Surrogate-model predictions for possibly hypothetical materials (not calculations):

[ML-r2SCAN+rVV10] amorphous Si0.52Al0.48OxNy (N/(N+O) = 0.48) (remark: a learned potential made the glass): ΔE_form = -2.1 eV/atom
[ML-r2SCAN+rVV10] amorphous SiO2-CaO-P2O5 (24.9 mol% CaO and 3.6 mol% P2O5, balance SiO2) (remark: a learned potential made the glass): ΔE_form = -3.0 eV/atom
[ML-r2SCAN+rVV10] amorphous ZnO-SnO2-In2O3-Ga2O3 (40.2 mol% SnO2, 14.8 mol% In2O3 and 3.6 mol% Ga2O3, balance ZnO) (remark: a learned potential made the glass): ΔE_form = -1.7 eV/atom
[ML-r2SCAN+rVV10] amorphous In19S35Se15Te31 (remark: a learned potential made the glass): ΔE_form = -0.2 eV/atom